According to ML-r2SCAN+rVV10, TcO₃F in bilayer form (remark: this method failed a lab check) has a separation work of 0.277 J/m^2.
According to ML-r2SCAN meta-GGA, orthorhombic W₃Mo₃Ni₄₃In₁₁La₃ (No. 38) has an estimated band gap E_g of 0.00 eV.
At the ML-r2SCAN with HSE06 band edges level, Br replacing Se in monoclinic TiCu₂Se₃ (No. 12) (optimal growth conditions for forming the defect) (remark: further charges may be stable) shows a midgap formation energy of 0.59 eV.
According to ML-r2SCAN+rVV10 with HSE06 band edges, Li replacing Zn in tetragonal ZnMgTe₂ (No. 115) (remark: further charges may be stable) has a (+/0) donor level above the valence band of 0.14 eV.
At the ML model of the study of a defect (r2SCAN, against HSE06's band edges) level, W on Sb's site in LaMo2SbO9 (C2/c) (remark: further charges may be stable) shows a ΔH_f of the defect at E_F = E_VBM + E_g/2 in its most favorable growth limit of 1.82 eV.
According to ML-r2SCAN+rVV10, Li5Sc2TaSb16S32 (P-3m1) has an estimated band gap E_g of 0.40 eV.
According to ML-r2SCAN meta-GGA, the (100) surface of Ce6EuZn5Rh3 (I4mm) has a work function Φ of 3.09 eV.
At the ML-r2SCAN meta-GGA level, rhombohedral CoCr₃Ta₂ (No. 166) shows an estimated band gap E_g of 0.00 eV.